| formula | symmetry | case | method | remark | result |
|---|---|---|---|---|---|
| AgFeSi2O6 | C2/c | - | ML-r2SCAN+U and HSE06 | - | ε<sub>ionic</sub> 7 |
| Ga<sub>2</sub>AsP(110) with a Rh<sub>3</sub>Se<sub>8</sub> overlayer | - | - | ML-r2SCAN with HSE06 band edges | this method failed a lab check | p-type Schottky barrier 0.7 eV |
| rhombohedral Zr<sub>5</sub>Al<sub>2</sub>GaC | R-3m | - | ML-r2SCAN meta-GGA | - | average interband dielectric loss factor ε″ over the 800–2500 nm band 29 |
| trigonal Ca(BrO<sub>3</sub>)<sub>2</sub> | P-3 | - | ML-r2SCAN with spin–orbit coupling | - | spin-splitting energy ΔE (CB) 0 meV |
| rhombohedral La<sub>2</sub>Mg<sub>12</sub>Zn<sub>5</sub> | R-3m | - | ML-r2SCAN meta-GGA | - | imaginary part of the dielectric constant due to interband transitions at 2 eV 24 |
| NdNi2Sb2 | No. 129 | - | ML-r2SCAN meta-GGA | - | CIELAB lightness 76 |
| C6H4AgNO2 | P21/c | neutral N vacancy, N-rich | ML-r2SCAN meta-GGA | - | energy of formation with atoms fixed at their unrelaxed positions 4.7 eV |
| trigonal Zr<sub>2</sub>CoNi<sub>4</sub>Mo<sub>18</sub>Rh<sub>2</sub> | P3m1 | - | ML-r2SCAN meta-GGA | - | imaginary part of the dielectric constant due to interband transitions at 5 eV 14 |